## Al3SbTe2Se [Pc]
ML-r2SCAN+rVV10 results
elastic modulus c33: 64 GPa

## GdCuO₃ [Pbcm, #57]
ML-r2SCAN results
elastic modulus c33: 291 GPa

## HfIr₆Sn₄ [P-6m2, #187]
ML-r2SCAN results
elastic modulus c33: 278 GPa

## BaYLi₄P₄ [P4/mmm, #123]
ML-r2SCAN results
elastic modulus c33: 106 GPa

## MgCdNiIr [P-3m1]
ML-r2SCAN results
elastic modulus c33: 229 GPa

## CaCdVF6 [P42nm]
ML-r2SCAN+U results
elastic modulus c33: 157 GPa

## SrMg₄AgZn₂ [R-3m, #166]
ML-r2SCAN results
elastic modulus c33: 67 GPa

## Ca(VO)2(HSO3)2(SO3)2 [P21/c]
ML-r2SCAN+U results
elastic modulus c33: 80 GPa

## CsMoHP₂O₉ [P2₁/c, #14]
ML-r2SCAN results
elastic modulus c33: 56 GPa

## C₄H₆CoO₆ [P2₁/c, #14]
ML-r2SCAN+U+rVV10 results
elastic modulus c33: 52 GPa

## MoVInC [P-3m1, #164]
ML-r2SCAN results
elastic modulus c33: 278 GPa

## Mn5NiGa6 [Cmmm]
ML-r2SCAN results
elastic modulus c33: 153 GPa

## In₃Sn₂GeTe₆ [C2/m, #12]
ML-r2SCAN+rVV10 results
elastic modulus c33: 69 GPa

## La2Pd4Sn3 [Cmce]
ML-r2SCAN results
elastic modulus c33: 137 GPa

## Ba2MgGa6 [P4]
ML-r2SCAN results
elastic modulus c33: 78 GPa

## NiB5N6 [C2/m]
ML-r2SCAN results
elastic modulus c33: 329 GPa